## rhombohedral Ga2O3(10-11)/hexagonal CuAlO2(10-10)
ML-r2SCAN+rVV10 with HSE06 band edges results
hole barrier from the film into the substrate: -2.75 eV